Calculated results with some random noise added

With approximate r²SCAN, we obtain for Co hopping between interstitial positions in HfSiO$_{4}$ (hafnium silicate) in I4$_{1}$/amd (zircon-type, charge state 0, unpaired electrons: 1) a migration energy (E$_{m}$) parallel to [0 0 1] of 0.79 eV.
Calculations on vacancy-assisted diffusion of substitutional Sn on Si sites in Si (silicon) (charge state 0) with approximate r²SCAN (remark: In r2SCAN, at the lowest form, the triplet lies only +0.04 eV from the closed shell before it relaxes, and it has a path only in the smaller cell) yield a ΔE$_{m}$ for 3D migration of 1.52 eV.
With approximate HSE, we obtain for In hopping between interstitial positions in GeO$_{2}$ (germanium dioxide) in P3$_{1}$21 (α-quartz, charge state +1) (remark: The lowest form's or the saddle's largest moves, in the smaller cell and then in HSE06, add up to over 0.8 Å, so HSE06's value is less sure) a migration energy (E$_{m}$) parallel to [0 0 1] of 0.75 eV.
With approximate r²SCAN, we obtain for vacancy-assisted diffusion of substitutional Ge on Ga sites in GaN (gallium nitride) (charge state -2) an E$_{mig}$ within the (0 0 1) plane of 2.98 eV.
Calculations on Ni hopping between interstitial positions in Al$_{2}$O$_{3}$ (alumina) in C2/m (θ-phase, charge state 0) with approximate HSE yield a migration energy (E$_{m}$) parallel to [0 1 0] of 0.03 eV.
With approximate r²SCAN, we obtain for In hopping between interstitial positions in TiO$_{2}$ (titanium dioxide) in I4$_{1}$/amd (anatase, charge state +3) a ΔE$_{m}$ for 3D migration of 0.82 eV.
Calculations on He hopping between interstitial positions in CoSi$_{2}$ (cobalt disilicide) in Fm$\bar{3}$m (fluorite-type) with approximate r²SCAN yield a ΔE$_{m}$ for 3D migration of 2.98 eV.
With approximate HSE, we obtain for Si hopping between interstitial positions in BN (boron nitride) in F$\bar{4}$3m (zinc-blende, charge state 0) (remark: At the highest saddle the closed shell isn't the lowest electronic state) a ΔE$_{m}$ for 3D migration of 6.26 eV.
With approximate r²SCAN, we obtain for Ni hopping between interstitial positions in ZnSe (zinc selenide) (charge state 0) a ΔE$_{m}$ for 3D migration of 0.47 eV.
With approximate HSE, we obtain for C migration by the interstitial mechanism in GaSb in F-43m (zinc-blende, charge 0) a ΔE$_{m}$ for 3D migration of 0.51 eV.
Calculations on Au hopping between interstitial positions in SiGe in F$\bar{4}$3m (ordered zinc-blende, charge state +1) with approximate HSE yield a ΔE$_{m}$ for 3D migration of 0.09 eV.
With approximate r²SCAN, we obtain for vanadium hopping between interstitial positions in ZnS (zinc sulfide) in F$\bar{4}$3m (zinc-blende, charge state +2, unpaired electrons: 3) (remark: By the program's test, r2SCAN's top is a crossing of two electronic states, and not a smooth saddle) a ΔE$_{m}$ for 3D migration of 1.37 eV.
Calculations on Ag hopping between interstitial positions in Sc$_{2}$O$_{3}$ (scandium oxide) in Ia$\bar{3}$ (bixbyite, charge state +1) with approximate HSE yield a ΔE$_{m}$ for 3D migration of 1.04 eV.
With approximate r²SCAN, we obtain for vacancy-assisted diffusion of substitutional Si on Y sites in Y$_{2}$O$_{3}$ (yttrium oxide) in Ia$\bar{3}$ (bixbyite, charge state -2) a ΔE$_{m}$ for 3D migration of 2.76 eV.
With approximate r²SCAN, we obtain for H hopping between interstitial positions in Ni (nickel) a ΔE$_{m}$ for 3D migration of 0.13 eV.
Calculations on vacancy-assisted diffusion of substitutional Fe on Ga sites in GaAs (gallium arsenide) (charge state -3, unpaired electrons: 5) with approximate r²SCAN yield a ΔE$_{m}$ for 3D migration of 1.87 eV.
Calculations on vacancy-assisted diffusion of substitutional vanadium on W sites in W (tungsten) with approximate r²SCAN yield a ΔE$_{m}$ for 3D migration of 2.26 eV.
With approximate HSE, we obtain for Na hopping between interstitial positions in HfZrO$_{4}$ (HZO) in Pc (ordered ferroelectric, charge state +1) a migration energy (E$_{m}$) parallel to [1 0 0] of 1.67 eV.
With approximate r²SCAN, we obtain for vacancy-assisted diffusion of substitutional P on As sites in AlAs (aluminum arsenide) (charge state -1) a ΔE$_{m}$ for 3D migration of 2.58 eV.
With approximate r²SCAN, we obtain for B hopping between interstitial positions in In$_{2}$O$_{3}$ (indium oxide) in Ia$\bar{3}$ (bixbyite, charge state +3) a ΔE$_{m}$ for 3D migration of 1.84 eV.
Calculations on P hopping between interstitial positions in SiC (silicon carbide) in F$\bar{4}$3m (3C, charge state +3) with approximate HSE (remark: In r2SCAN a form with the displaced host atom further from the guest, or the host further rearranged, lies up to 0.5 eV below the lowest compact form) yield a ΔE$_{m}$ for 3D migration of 2.11 eV.
Calculations on As migration by the vacancy mechanism in ZrN in Fm-3m (rock-salt, on N's site, paired with a vacancy of N) with approximate r²SCAN yield a ΔE$_{m}$ for 3D migration of 3.78 eV.
Calculations on vacancy-assisted diffusion of substitutional Cl on Te sites in CdTe (cadmium telluride) (charge state +1) with approximate r²SCAN (remark: The lowest form's or the saddle's largest moves, in the smaller cell and then in HSE06, add up to over 0.8 Å, so HSE06's value is less sure) yield a ΔE$_{m}$ for 3D migration of 1.66 eV.
With approximate r²SCAN, we obtain for Mg hopping between interstitial positions in LaAlO$_{3}$ (lanthanum aluminate) in R$\bar{3}$c (rhombohedral, charge state +2) (remark: 2 of the search's elastic bands or relaxations gave no result, which could hide a lower path) a ΔE$_{m}$ for 3D migration of 0.85 eV.